According to ML-r2SCAN+rVV10, Pnma CoB(210) on Pmmn Ag3Sn(001) (remark: this method failed a lab check) has a work of separation of 2.19 J/m². At the ML-DFT (r2SCAN) level, the Ni3Ca/amorphous HfSiO4 interface (remark: a learned potential made the glass; this method failed a lab check) shows an effective work function of 3.77 eV.